ML estimates for possibly hypothetical materials

melt-quenched amorphous LaSiTeON (20.8 at.% La, 11.3 at.% Si, 9.6 at.% Te, 29.2 at.% O and 29.2 at.% N)
functional: ML-r2SCAN+rVV10
remark: a learned potential made the glass
formation energy: -2.17 eV/atom